Machine-learning estimates, not calculations

We ran ML-estimated HSE06 on the Cl-Fe pair (Cl<sub>O</sub>–Fe<sub>i</sub>) in θ-alumina (remark: shallow levels aren't counted) and found that its (+3/+4) CTL above the VBM is 0.34 eV.
We ran ML-HSE06 on the As-F pair (As<sub>La</sub>–F<sub>i</sub>) in A-type lanthanum oxide and found that its binding energy E<sub>b</sub> (As<sub>La</sub> (q = +2) + F<sub>i</sub> (q = +1) → (As<sub>La</sub>-F<sub>i</sub>) (q = +3), positive if bound) is 0.09 eV.
When the Ag-Cr pair (Ag<sub>Si</sub>–Cr<sub>i</sub>) in c-silicon is calculated with estimated HSE06, the binding energy E<sub>b</sub> (Ag<sub>Si</sub> (q = -1) + Cr<sub>i</sub> (q = +1) → (Ag<sub>Si</sub>-Cr<sub>i</sub>) (q = 0), positive if bound) is 1.41 eV.
We ran surrogate HSE06 on W on Zr's site next to interstitial Cr in monoclinic ZrO2 [P21/c] and found that its binding energy E<sub>b</sub> (W<sub>Zr</sub> (q = -1) + Cr<sub>i</sub> (q = 0) → (W<sub>Zr</sub>-Cr<sub>i</sub>) (q = -1), positive if bound) is 0.92 eV.
We ran ML-HSE06 on the Na-O pair (Na<sub>i</sub>–O<sub>i</sub>) in polar orthorhombic hafnium oxide [Pca2<sub>1</sub>] (remark: shallow levels aren't counted) and found that its (+1/+2) CTL above the VBM is 0.58 eV.
We ran ML-HSE06 on the Cl-Li pair (Cl<sub>O</sub>–Li<sub>i</sub>) in magnesium oxide (MgO) [Fm-3m] and found that its binding energy E<sub>b</sub> (Cl<sub>O</sub> (q = +1) + Li<sub>i</sub> (q = +1) → (Cl<sub>O</sub>-Li<sub>i</sub>) (q = +2), positive if bound) is -0.35 eV.
We ran ML-predicted HSE06 on In on C's site next to interstitial N in 3C-SiC [F-43m] and found that its binding energy E<sub>b</sub> (In<sub>C</sub> (q = -1) + N<sub>i</sub> (q = 0) → (In<sub>C</sub>-N<sub>i</sub>) (q = -1), positive if bound) is 0.25 eV.
When vanadium migration by the interstitial mechanism in TiO2 [I41/amd] (anatase, charge +2) is calculated with ML-estimated r2SCAN, the migration barrier is 1.16 eV.
We ran ML-predicted HSE06 on Ti diffusing interstitially in zinc blende ZnS (1+ charge state) and found that its migration barrier is 1.4 eV.
When the Ca-H pair (Ca<sub>B</sub>–H<sub>i</sub>) in zinc blende boron nitride is calculated with ML-estimated HSE06, the binding energy E<sub>b</sub> (neutral defects, positive if bound) is 5.48 eV.
When Sr on Ga's site next to interstitial N in β-Ga2O3 [C2/m] is calculated with ML-estimated HSE06, the binding energy E<sub>b</sub> (Sr<sub>Ga</sub> (q = -1) + N<sub>i</sub> (q = -1) → (Sr<sub>Ga</sub>-N<sub>i</sub>) (q = -2), positive if bound) is -0.13 eV.
We ran ML-estimated HSE06 on the F-Li pair (F<sub>O</sub>–Li<sub>i</sub>) in wurtzite zinc oxide [P6<sub>3</sub>mc] and found that its binding energy E<sub>b</sub> (neutral defects, positive if bound) is -0.54 eV.
We ran ML-predicted HSE06 on the C-Cu pair (C<sub>O</sub>–Cu<sub>Zr</sub>) in ordered Hf<sub>0.5</sub>Zr<sub>0.5</sub>O<sub>2</sub> [Pc] (ordered alloy structure) (remark: shallow levels aren't counted) and found that its (+3/+4) CTL above the VBM is 2.26 eV.
When the Si-Sr pair (Si<sub>Y</sub>–Sr<sub>Y</sub>) in cubic yttrium oxide [Ia-3] is calculated with ML-HSE06 (remark: shallow levels aren't counted), the (+1/+2) CTL above the VBM is 0.4 eV.
When migration of the K<sub>Cd</sub>–V<sub>Cd</sub> pair in zinc blende cadmium telluride (3- charge state) is calculated with ML-estimated r2SCAN, the migration barrier is 1.53 eV.
When a pair made of a boron dopant on a copper site and a tantalum dopant on a copper site in Cu2O (copper oxide) [Pn-3m] is calculated with estimated HSE06, the binding energy E<sub>b</sub> (B<sub>Cu</sub> (q = 0) + Ta<sub>Cu</sub> (q = +2) → (B<sub>Cu</sub>-Ta<sub>Cu</sub>) (q = +2), positive if bound) is 0.36 eV.